Values estimated by a neural network for possibly hypothetical materials (not first-principles results):

Q: What does an ML model of a dielectric-dependent hybrid+SOC give for KTa0.25Sb0.75O3/CaZrO3 (substrate: NaNbO3(001)) (remark: this method failed a lab check)?
A: The conduction band lineup (CaZrO3 measured from KTa0.25Sb0.75O3) is 3.1 eV.

Q: What does an ML model of a dielectric-dependent hybrid+SOC give for Ba0.5Pb0.5Zr0.25Ti0.75O3/KTa0.5Nb0.5O3 (substrate: KTaO3(001)) (remark: this method failed a lab check)?
A: The conduction band lineup (KTa0.5Nb0.5O3 measured from Ba0.5Pb0.5Zr0.25Ti0.75O3) is -0.1 eV.

Task: estimate the ML model of a dielectric-dependent hybrid+SOC result for β-Al1.25Ga0.75O3/β-Al1.5Ga0.5O3 (substrate: β-Ga2O3(001)) (remark: this method failed a lab check).
Answer: conduction band lineup (β-Al1.5Ga0.5O3 measured from β-Al1.25Ga0.75O3) 0.2 eV

Task: estimate the ML model of a dielectric-dependent hybrid+SOC result for YAlO3/SrSn0.25Ti0.75O3 (substrate: LaAl0.5Ga0.5O3(001)) (remark: this method failed a lab check).
Answer: conduction band lineup (SrSn0.25Ti0.75O3 measured from YAlO3) -3.1 eV